Ba2ZnBi2 (010) [Ibam]/MgTiO3 (10-14) [R-3] interface; ML-r2SCAN+rVV10 with HSE06 band edges; ΔEv (Ba2ZnBi2 relative to MgTiO3): 4.75 eV
Xe (111) [Fm-3m]/AlInP2 (100) [P-4m2] [zincblende (110)] interface, coincidence cell 3; ML-r2SCAN+rVV10 with HSE06 band edges; ΔEv (Xe relative to AlInP2): -2.57 eV
R-3 MgPSe3(0001) on P-3m1 MgAl2C2(0001); ML-r2SCAN+rVV10 with HSE06 band edges; ΔEv (MgPSe3 relative to MgAl2C2): -2.18 eV
SrMnO3 (110) [Pm-3m]/SiO2 (10-11) [P3_221] interface, coincidence cell 2; ML-r2SCAN+rVV10 with HSE06 band edges; ΔEv (SrMnO3 relative to SiO2): 1.72 eV
Sr3SiO5 (101) [P4/ncc]/Ga2O3 (01-12) [R-3c] interface; ML-r2SCAN+rVV10 with HSE06 band edges; ΔEv (Sr3SiO5 relative to Ga2O3): 0.95 eV
La2Si2O7 (011) [P2_1/c]/ZnTiO3 (10-14) [R-3] interface; ML-r2SCAN+rVV10 with HSE06 band edges; ΔEv (La2Si2O7 relative to ZnTiO3): 0.64 eV
KHgF3 (100) [Pm-3m]/HfO2 (100) [Pca2_1] interface; ML-r2SCAN+rVV10 with HSE06 band edges; ΔEv (KHgF3 relative to HfO2): 0.21 eV
Sr3V2O8 (0001) [R-3m]/Cd2GeAs4 (100) [Pnma] interface; ML-r2SCAN+rVV10 with HSE06 band edges; ΔEv (Sr3V2O8 relative to Cd2GeAs4): -2.08 eV